Estimates from a network trained on simulations for materials that may not exist (not first-principles results):

Task: estimate the ML-DFT (r2SCAN) result for AlLa₃C(21-30) (space group P6₃/mmc).
Answer: surface energy 0.82 J/m2

Q: What does ML-r²SCAN+rVV10 give for HfCu₂O₃ (space group P-62m)?
A: The estimated band gap is 1.43 eV.